Estimates for ideal, clean interfaces

{"formula": "Fd-3m TiW(100) [bcc (100)] on P6/mmm BaAg5(10-10)", "xc": "ML-r²SCAN+rVV10", "work of separation [J/m²]": 2.7}